Task: estimate the ML-r2SCAN+rVV10 result for amorphous P55Ti45 oxide (remark: a learned potential made the glass).
Answer: per-atom formation energy -2.77 eV/atom

Task: estimate the ML-r2SCAN+rVV10 result for amorphous Y71Hf29 oxynitride with 41% N (remark: a learned potential made the glass).
Answer: per-atom formation energy -2.90 eV/atom

Task: estimate the ML-r2SCAN result for melt-quenched amorphous Co$_{68}$Ti$_{14}$B$_{18}$ (at.%) (remark: a learned potential made the glass).
Answer: per-atom formation energy -0.08 eV/atom

Task: estimate the ML-r2SCAN+rVV10 result for glassy Si$_{0.78}$Y$_{0.22}$O$_{1.49}$N$_{0.26}$ (remark: a learned potential made the glass).
Answer: per-atom formation energy -2.84 eV/atom

Task: estimate the ML-r2SCAN+rVV10 result for amorphous Si49B40Fe11 oxide (remark: a learned potential made the glass).
Answer: per-atom formation energy -2.75 eV/atom

Task: estimate the ML-r2SCAN+rVV10 result for amorphous Hf67La15Si10Zr8 oxide (remark: a learned potential made the glass).
Answer: per-atom formation energy -3.67 eV/atom

Task: estimate the ML-r2SCAN result for amorphous Ni56Co29Zr15 (remark: a learned potential made the glass).
Answer: per-atom formation energy -0.09 eV/atom

Q: What does ML-r2SCAN+rVV10 give for amorphous Hf66K26Ti8 oxide (remark: a learned potential made the glass)?
A: The per-atom formation energy is -3.48 eV/atom.

Q: What does ML-r2SCAN+rVV10 give for glassy HfO$_{2}$–GeO$_{2}$ (75 mol% HfO$_{2}$, 25 mol% GeO$_{2}$) (remark: a learned potential made the glass)?
A: The per-atom formation energy is -3.22 eV/atom.

Q: What does ML-r2SCAN+rVV10 give for glassy ZnO–B$_{2}$O$_{3}$–SnO$_{2}$ (46.7 mol% ZnO, 19.8 mol% B$_{2}$O$_{3}$, 33.5 mol% SnO$_{2}$) (remark: a learned potential made the glass)?
A: The per-atom formation energy is -1.96 eV/atom.

Q: What does ML-r2SCAN give for glassy Co$_{53}$B$_{34}$P$_{13}$ (at.%) (remark: a learned potential made the glass)?
A: The per-atom formation energy is -0.11 eV/atom.

Q: What does ML-r2SCAN+rVV10 give for glassy Sr$_{54}$Ge$_{7}$Se$_{39}$ (at.%) (remark: a learned potential made the glass)?
A: The per-atom formation energy is -1.49 eV/atom.